Approximate values from a learned model:

formula	space group	theory	result
Zn4Te3Al	Pmm2	ML-r²SCAN	633 nm reflectance 31.1 %
Ba4Ca18Po3GeSe20	R3m	ML-r2SCAN+rVV10	transverse wave speed cT 2.57 km s⁻¹